Surrogate-model predictions

## monoclinic HfO2 (P2_1/c, No. 14), Al-vacancy pair (Al_Hf–Va_Hf)
surrogate HSE06 results
binding energy Eb for Al_Hf⁻¹ + Va_Hf⁰ -> (Al_Hf-Va_Hf)⁻¹ (positive means attraction): 0.77 eV

## 4H-SiC, F-Se pair (F_C–Se_Si)
ML-estimated HSE06 results
remark: shallow levels aren't counted
(+3/+2) thermodynamic transition level above the valence band edge: 1.05 eV

## quartz (SiO2) (P3_221, No. 154), Cd-Cu pair (Cd_Si–Cu_i)
ML-predicted HSE06 results
binding energy Eb for neutral defects (positive means attraction): 7.28 eV

## zincblende CdTe (F-43m, No. 216), diffusion of interstitial Be, q = +2
ML-predicted r2SCAN results
migration barrier: 0.61 eV

## monoclinic ZrO2, W-C pair (W_Zr–C_i)
ML-estimated HSE06 results
binding energy Eb for W_Zr⁺² + C_i⁺² -> (W_Zr-C_i)⁺⁴ (positive means attraction): 0.18 eV

## diamond-cubic Si (Fd-3m, No. 227), diffusion of interstitial Co, q = +2
estimated HSE06 results
migration barrier: 0.66 eV

## diamond-cubic C (Fd-3m, No. 227), diffusion of interstitial Hf, q = +2
estimated r2SCAN results
migration barrier: 2.75 eV

## alpha-Al2O3 (R-3c), I on O's site next to interstitial Ni
ML-HSE06 results
remark: shallow levels aren't counted
(0/-1) thermodynamic transition level below the conduction band edge: 0.95 eV

## wurtzite GaN (P63mc), interstitial Cr next to interstitial N
ML-estimated HSE06 results
remark: shallow levels aren't counted
donor ionization energy (+1/0): 0.73 eV

## diamond-cubic Ge, Re-vacancy pair (Re_Ge–Va_Ge)
ML-estimated HSE06 results
remark: shallow levels aren't counted
acceptor ionization energy (0/-1): 0.14 eV

## ZrSiO4 (I4_1/amd, No. 141), Sc-vacancy pair (Sc_Si–Va_Si)
estimated HSE06 results
remark: shallow levels aren't counted
acceptor ionization energy (0/-1): 1.42 eV

## wurtzite BeO (P6_3mc, No. 186), S-Sc pair (S_O–Sc_Be)
ML-HSE06 results
remark: shallow levels aren't counted
(+1/-1) thermodynamic transition level above the valence band edge: 7.46 eV

## wurtzite AlN (P63mc), As on Al's site next to Mn on Al's site
surrogate HSE06 results
binding energy Eb for As_Al⁺¹ + Mn_Al⁻¹ -> (As_Al-Mn_Al)⁰ (positive means attraction): 0.88 eV

## wurtzite ZnO (P63mc), Cu on Zn's site next to Re on Zn's site
estimated HSE06 results
remark: shallow levels aren't counted
(+3/+2) thermodynamic transition level above the valence band edge: 1.05 eV

## c-In2O3, Al-Se pair (Al_In–Se_O)
ML-predicted HSE06 results
binding energy Eb for Al_In⁰ + Se_O⁺⁶ -> (Al_In-Se_O)⁺⁶ (positive means attraction): 1.16 eV

## rhombohedral LaAlO3 (R-3c), Be on Al's site next to Cd on Al's site
ML-HSE06 results
binding energy Eb for EF at the VBM (positive means attraction): 0.17 eV

## zincblende Si0.5Ge0.5 (F-43m, No. 216), O-Zn pair (O_Ge–Zn_Si), ordered alloy phase
estimated HSE06 results
remark: shallow levels aren't counted
acceptor ionization energy (0/-1): 0.87 eV

## cubic GaAs, Ga-Na pair (Ga_As–Na_i)
ML-predicted HSE06 results
binding energy Eb for Ga_As⁻¹ + Na_i⁺¹ -> (Ga_As-Na_i)⁰ (positive means attraction): 0.54 eV

## rutile SnO2 (P4_2/mnm, No. 136), diffusion of interstitial S, q = -2
ML-predicted r2SCAN results
migration barrier: 0.46 eV

## bulk 2H-WSe2 (P6_3/mmc, No. 194), diffusion of interstitial Mo, q = +1
ML-predicted HSE06 results
migration barrier: 1.43 eV

## ordered Hf0.5Zr0.5O2 (Pc, No. 7), In-Cr pair (In_Hf–Cr_i), ordered alloy phase
ML-estimated HSE06 results
remark: shallow levels aren't counted
acceptor ionization energy (0/-1): 3.98 eV